Surrogate-model predictions

[ML-estimated HSE06] bixbyite Y2O3, I on O's site next to Se on O's site: pair binding energy for a Fermi level at the conduction band's bottom = 0.46 eV